# Output of a DFT surrogate for real and hypothetical materials (not simulated directly)

When BLi<sub>7</sub>O<sub>8</sub>Sc<sub>2</sub> (space group P2<sub>1</sub>, monoclinic) is calculated with ML-r2SCAN meta-GGA, the polaron binding energy for holes is 465 meV.
When In<sub>4</sub>Sb<sub>3</sub>Te (space group P3m1, trigonal) is calculated with ML-r2SCAN+rVV10, the imaginary part of the interband dielectric function at 1.5 eV is 3.6.